{"formula": "V2W4O17", "sg": "P1", "case": "at 300 K", "xc": "ML-r²SCAN", "isotopically pure κph [W/mK]": 3}
{"formula": "LiAlS₂Se₆", "sg": "P-31c", "xc": "ML-HSE06+D3", "predicted energy gap [eV]": 2.0}
{"formula": "RbBaFeO₃", "sg": "Cmce", "xc": "ML-r2SCAN+U", "remark": "without LO-TO splitting", "highest phonon wavenumber at q = 0 (without LO–TO splitting) [cm^-1]": 729}
{"formula": "WNi4 on AlGaN2(10-10)", "xc": "ML-r2SCAN with HSE06 band edges", "remark": "this method failed a lab check", "n-type barrier height [eV]": 2.0}
{"formula": "K₂UO₄", "sg": "I4/mmm", "case": "point defect Nb_U", "xc": "ML-r2SCAN with HSE06 band edges", "remark": "further charges may be stable", "(0/-1) charge transition level above the VBM [eV]": 1.6}
{"formula": "Ge₁₂As₁₃Si₆Te₅₉S₁₀ glass", "xc": "ML-r2SCAN+D3", "remark": "a learned potential made the glass", "energy of formation (E_form) [eV per atom]": 0.0}
{"formula": "Sr₃RhO₅", "sg": "P4/ncc", "xc": "ML-r2SCAN+U", "predicted energy gap [eV]": 0.4}
{"formula": "Ca₃Ni₂O₇", "sg": "Cmc2₁", "xc": "ML-r2SCANh", "predicted energy gap [eV]": 0.7}
{"formula": "Sc–Mg–Y–O–N glass (33.2 at.% Sc, 4.6 at.% Mg, 4.2 at.% Y, 52.1 at.% O and 5.8 at.% N)", "xc": "an ML model of a learned potential", "density [g cm⁻³]": 3.9}
{"formula": "TiIF3", "sg": "Cmce", "case": "(001) surface", "xc": "ML-r2SCAN+rVV10", "surface energy σ [J m-2]": 0.1}
{"formula": "crystalline TaC on an a-Al₂O₃ substrate, interfacial oxygen 2 nm⁻²", "xc": "ML-r²SCAN", "remark": "a learned potential made the glass", "unrelaxed Wad [J m-2]": 3.2}
{"formula": "InAl₂TiO₆", "sg": "P6₃/m", "xc": "ML-r2SCAN+U", "remark": "without LO-TO splitting", "highest phonon wavenumber at q = 0 (without LO–TO splitting) [cm^-1]": 846}
{"formula": "RbKS", "sg": "Pnma", "case": "point defect Sr_K, in the growth that favours it most", "xc": "ML-r2SCAN+rVV10 with HSE06 band edges", "remark": "further charges may be stable", "E_form (EF at midgap) [eV]": -0.4}
{"formula": "Zr₆Ga₂N(112)", "sg": "P4/mmm", "xc": "ML-r²SCAN", "surface energy σ [J m-2]": 1.7}
{"formula": "Pm-3m ZrRh3(110) on Ia-3 Dy2O3(110)", "xc": "ML-r2SCAN+rVV10 with HSE06 band edges", "remark": "this method failed a lab check; 4f levels left out", "n-type barrier height [eV]": 1.7}
{"formula": "Ni6GeB2", "sg": "C2/m", "case": "(001) surface", "xc": "ML-r²SCAN", "workfunction [eV]": 4.8}
{"formula": "a-Mg₀.₈Al₀.₂O₁.₁/4H-SiC heterojunction", "xc": "ML-r2SCAN with hybrid band edges", "remark": "a learned potential made the glass; this method failed a lab check", "conduction band offset (Mg₀.₈Al₀.₂O₁.₁ relative to 4H-SiC) [eV]": 0.1}
{"formula": "TiPtCuIn", "sg": "F-43m", "xc": "ML-r²SCAN", "Drude plasma energy ħΩ_p [eV]": 2.6}
{"formula": "Ag₀.₅Na₀.₅NbO₃/Sr₀.₅Pb₀.₅Sn₀.₅Ti₀.₅O₃ heterojunction, strained to YLuO₃ (001)", "xc": "an ML model of a dielectric-dependent hybrid+SOC", "remark": "this method failed a lab check", "valence band offset (Na₀.₅Ag₀.₅NbO₃ relative to Sr₀.₅Pb₀.₅Sn₀.₅Ti₀.₅O₃) [eV]": -0.1}
{"formula": "CsNa₂LaGe₂O₈", "sg": "P-1", "xc": "ML-r²SCAN", "predicted energy gap [eV]": 3.7}
{"formula": "ThAl₂", "sg": "I4₁/amd", "case": "Al vacancy diffusion, path: the easiest", "xc": "ML-r2SCAN on a learned potential's paths", "activation barrier for hopping [eV]": 0.6}
{"formula": "Rh (001)/Ti-terminated Ti₂AlC (0001) stack", "xc": "ML-r2SCAN+rVV10", "remark": "this method failed a lab check", "interface separation energy [J m-2]": 6.4}
{"formula": "Er₂MgS₄", "sg": "Fd-3m", "case": "point defect Zr_Er", "xc": "ML-r2SCAN+rVV10 with HSE06 band edges", "remark": "further charges may be stable; 4f levels left out", "(+1/0) charge transition level above the VBM [eV]": 2.3}
{"formula": "ZrGa₂/Ga₂AsP (001) interface", "xc": "ML-r²SCAN", "γ_int [J m-2]": 0.7}